Neural-network predictions (not calculations).

Crystal	Symmetry	System	Theory	Remark	Result
Al2MoTi5	#139	(001)-oriented surface	ML-RPBE	-	adsorption energy of O by RPBE -2.76 eV
Mo(110) on ZrO2(111) (baddeleyite structure)	-	-	ML-r²SCAN+rVV10 with HSE06 band edges	-	electron barrier 1.21 eV
BeSr2P2	#36	(130)-oriented surface	ML-RPBE	-	adsorption energy of O by RPBE -0.67 eV
AlGa2As3	#9	-	ML-r²SCAN+rVV10	-	bulk modulus 76 GPa
TiCa4N4	#14	H interstitial defect (H_i), at the chemical potential limit most favorable to the defect	ML-r²SCAN with HSE06 band edges	further charges may be stable	formation energy with Fermi level in mid gap 0.31 eV
InSiCN	#156	-	ML-r2SCAN	-	electronic permittivity by r2SCAN 6.66
cubic YRh2(110)/monoclinic AlNbO4(110) interface	-	-	ML-r²SCAN+rVV10 with HSE06 band edges	this method failed a lab check	electron barrier 0.89 eV
ZnLi2GeO4	#14	-	ML-r2SCAN	-	estimated band gap 3.71 eV
Zn2AlSiNO8	#115	-	ML-r2SCAN	-	static permittivity 7.1
Sc2BaTe4	#227	(110)-oriented surface, from the bulk band edges	ML-r2SCAN	-	ionization energy 4.81 eV
Pt3Ir2Bi10In	#187	-	ML-r2SCAN	-	bulk modulus 86 GPa
Pb2Ni2TaY	#29	-	ML-r2SCAN	-	hole mass 0.76 m_e
Hg2Ag3YSr2Te7	#8	-	ML-HSE06+D3	-	estimated band gap 1.03 eV
Co4TaHf2ScSb4	#111	Fe on the Co site (Fe_Co)	an ML model of the study of a defect (r²SCAN, against HSE06's band edges)	further charges may be stable	defect's formation energy in mid-gap, under the growth that favours it 0.49 eV
Fd-3m Ti2C(111) on Fm-3m MgO(100)	-	-	ML-r²SCAN+rVV10 with HSE06 band edges	this method failed a lab check	electron barrier 2.07 eV
Hg2AuRh3Y2	#6	-	ML-r²SCAN+rVV10	-	energy of formation -0.58 eV/atom